Estimated by a model fitted to DFT

Cmc21 MoP2(010) on P-31c Ti6O(10-10) by surrogate r2SCAN+rVV10 -> separation work 5.01 J/m²
cubic Pd<sub>3</sub>Sn (111)/tetragonal Zr<sub>3</sub>GeO<sub>8</sub> (101) by surrogate r2SCAN+rVV10 (remark: this method failed a lab check: work of separation) -> separation work 1.24 J/m²
cubic PtIn<sub>2</sub> (111)/hexagonal Ti<sub>2</sub>InN (0001) by surrogate r2SCAN+rVV10 -> separation work 2.98 J/m²
rhombohedral MgAl<sub>2</sub>Se<sub>4</sub> (0001)/cubic BP (110) by surrogate r2SCAN+rVV10 -> separation work 0.25 J/m²